# Estimates from a network trained on simulations for known or invented materials (not first-principles results)

We ran ML-r2SCAN on a single germanium impurity atom in hexagonal Sc (P6_3/mmc) and found that its solution energy relative to the elemental solute is -1.61 eV.
We ran ML-r2SCAN on a single selenium impurity atom in body-centered tetragonal In and found that its solution energy relative to the elemental solute is -0.08 eV.